Estimates, from a fitted model

Columns: ML-estimated atomic volume [Å³]; ML-estimated formation enthalpy [eV atom⁻¹]
CaAl10Os2 16.85 -0.38
SnTa2C5Cl6O5 22.0 -1.19
Ni5Ge2Se7 18.21 -0.38
Ca0.9La0.1FeO2.988 11.02 -2.34
Co2GdBiO6 11.46 -1.92
KNiSb 27.6 -0.34
InPH6 13.14 0.14
CaGd2CuO5 13.05 -3.03
Cr2Cd2H2O9 12.91 -1.48
Cs2GeCaSe4 34.1 -1.33
Y3InN 22.0 -1.12
KGeAgS3 24.8 -0.71
TmAgIr2 17.01 -0.43
Bi2GaBrS2Cl4 26.8 -0.92
GaH6C5NBr2 14.15 -0.19
monoclinic LiAlI3 (space group #11) 34.3 -0.98
orthorhombic Gd5Ge2AgS5O7 (space group #62) 16.27 -2.54
B2H11C4ClO2 9.73 -0.53
LiNdFe4S8 19.46 -0.97
Fe2Si2B7H9 8.74 -0.12
Ba2SnS2Se2 30.6 -1.64
ZnPd2F8 12.77 -1.72
Si8MnH7ClO2 15.98 -0.48
GeMo5 15.25 -0.09
Ge10H8N2S 16.52 -0.01
KMnOPO4Br 16.28 -2.06
Cs3Sc4Ga3Se8O22 16.32 -1.96
K2Zn3H8S4O16 11.33 -1.49
LiIGe2O6 13.37 -1.58
cubic Zr3C2Cl (space group #225) 15.06 -1.42
Cs5Ba3Pb18 39.1 -0.37
ordered K1.5Rb0.5MoO4 18.54 -2.22